* R-3c AlF<sub>3</sub>(01-12)/Cmcm Al<sub>2</sub>TiO<sub>5</sub>(010) interface: ML-r²SCAN+rVV10 (remark: this method failed a lab check) separation work 1.2 J m⁻²